# Machine-learning estimates for possibly hypothetical materials (not first-principles results)

Calculations on B/Ti site exchange in Hf₂TiHg₃B₄ (P3̄m1, #164) (charge: 0) with ML-DFT-r2SCAN yield a site-exchange energy for two neighboring atoms of 5.70 eV.
Calculations on Al/Mn site exchange in Mn₄AlB₆ (Cmmm, #65) (charge: 0) with ML-DFT-r2SCAN yield a site-exchange energy for two neighboring atoms of 1.58 eV.
Calculations on Ru/Nb site exchange in Nb₄Zn₂₄Os₃Ru₂₁ (I4̄2m, #121) (charge: 0) with ML-DFT-r2SCAN yield a site-exchange energy for two neighboring atoms of -0.10 eV.
With ML-r2SCAN+rVV10, we obtain for P and Li on each other's sites in Li2CaP2 (I4/mmm) (charge: 0) a site-exchange energy for two neighboring atoms of 3.49 eV.
Calculations on O/Se site exchange in Bi₂OSe₂ (P4/nmm, #129) (charge: 0) with ML-r2SCAN+rVV10 yield a site-exchange energy for two neighboring atoms of 2.26 eV.
With ML-DFT-r2SCAN, we obtain for Ge/Zn site exchange in zinc germanium diarsenide (I4̄2d, #122) (charge: 0) a site-exchange energy for two neighboring atoms of 0.89 eV.
With ML-DFT-r2SCAN, we obtain for Ga and La on each other's sites in La3GaC (Pm-3m) (charge: 0) a site-exchange energy for two neighboring atoms of 3.69 eV.
With ML-DFT-r2SCAN, we obtain for Ti/Zr site exchange in ZrTi (Cm, #8) (charge: 0) a site-exchange energy for two neighboring atoms of 0.13 eV.
Calculations on Pd/In site exchange in In₆Te₅Pd₂Se₈ (P3₁, #144) (charge: 0) with ML-r2SCAN+rVV10 yield a site-exchange energy for two neighboring atoms of 1.28 eV.
Calculations on Ba and B on each other's sites in Ba2FeCu2B3O10 (C2/c) (charge: 0) with ML-DFT-r2SCAN yield a site-exchange energy for two neighboring atoms of 4.99 eV.
With ML-DFT-r2SCAN, we obtain for Se/Ac site exchange in AcSe₂O₆ (P1̄, #2) (charge: 0) a site-exchange energy for two neighboring atoms of 3.34 eV.
With ML-DFT-r2SCAN, we obtain for Sr/Ni site exchange in Sr₂NiB₆O₁₂ (R3̄, #148) (charge: 0) a site-exchange energy for two neighboring atoms of 2.59 eV.
Calculations on Si/Ge site exchange in Sc₄GeSiN (Cmcm, #63) (charge: 0) with ML-DFT-r2SCAN yield a site-exchange energy for two neighboring atoms of 0.13 eV.
With ML-DFT-r2SCAN, we obtain for Y/Be site exchange in YBePO (R3, #146) (charge: 0) a site-exchange energy for two neighboring atoms of 4.14 eV.
With ML-r2SCAN+rVV10, we obtain for Zr/K site exchange in KCuZrTe₃ (P2₁/m, #11) (charge: 0) a site-exchange energy for two neighboring atoms of 2.66 eV.
With ML-DFT-r2SCAN, we obtain for Ni/Ca site exchange in CaNi₅In₇ (Imm2, #44) (charge: 0) a site-exchange energy for two neighboring atoms of 1.84 eV.
With ML-DFT-r2SCAN, we obtain for Zr/Hf site exchange in HfZr₂N (Cmc2₁, #36) (charge: 0) a site-exchange energy for two neighboring atoms of 0.43 eV.
With ML-DFT-r2SCAN, we obtain for Ga and Bi on each other's sites in Bi3GaO6 (Ia-3) (charge: 0) a site-exchange energy for two neighboring atoms of 1.29 eV.
With ML-DFT-r2SCAN, we obtain for Ti/Pt site exchange in TiPt₃B₂ (P6₄22, #181) (charge: 0) a site-exchange energy for two neighboring atoms of 1.61 eV.
Calculations on Ba/Gd site exchange in CaFe2O4-type BaGd₂O₄ (charge: 0) with ML-DFT-r2SCAN yield a site-exchange energy for two neighboring atoms of 1.94 eV.
With ML-DFT-r2SCAN, we obtain for Co/Ti site exchange in TiCo₃ (P6₃/mmc, #194) (charge: 0) a site-exchange energy for two neighboring atoms of 0.80 eV.
Calculations on In and Mo on each other's sites in Mo5In22 (Fdd2) (charge: 0) with ML-DFT-r2SCAN yield a site-exchange energy for two neighboring atoms of 1.84 eV.
With ML-DFT-r2SCAN, we obtain for Eu/Sc site exchange in Eu₅Sc₃Te₁₂ (P6̄2m, #189) (charge: 0) a site-exchange energy for two neighboring atoms of 0.83 eV.
Calculations on Pt/Si site exchange in MnPtSi (Pnma, #62) (charge: 0) with ML-DFT-r2SCAN yield a site-exchange energy for two neighboring atoms of 1.81 eV.
With ML-DFT-r2SCAN, we obtain for Bi/Ag site exchange in silver bismuth sulphide (I4̄2d, #122) (charge: 0) a site-exchange energy for two neighboring atoms of 1.10 eV.
With ML-r2SCAN+rVV10, we obtain for As/Ga site exchange in AsGa₂S₄ (P4/nnc, #126) (charge: 0) a site-exchange energy for two neighboring atoms of 1.80 eV.
With ML-DFT-r2SCAN, we obtain for Al and Cu on each other's sites in Sr3Cu2Al7 (R-3m) (charge: 0) a site-exchange energy for two neighboring atoms of 0.40 eV.
Calculations on Ag and Ca on each other's sites in Ca2AgIn (Pmma) (charge: 0) with ML-DFT-r2SCAN yield a site-exchange energy for two neighboring atoms of 1.27 eV.
Calculations on Pd/Sc site exchange in ScPd₂As (Fm3̄m, #225) (charge: 0) with ML-DFT-r2SCAN yield a site-exchange energy for two neighboring atoms of 1.39 eV.
With ML-DFT-r2SCAN, we obtain for Co and Si on each other's sites in HoCoSi2 (Cmcm) (charge: 0) a site-exchange energy for two neighboring atoms of 0.62 eV.
With ML-DFT-r2SCAN, we obtain for Ge/Rh site exchange in MnRhPdGe (F4̄3m, #216) (charge: 0) a site-exchange energy for two neighboring atoms of 1.02 eV.
With ML-DFT-r2SCAN, we obtain for Cu and Ni on each other's sites in NiCuSn2 (Pmma) (charge: 0) a site-exchange energy for two neighboring atoms of 0.30 eV.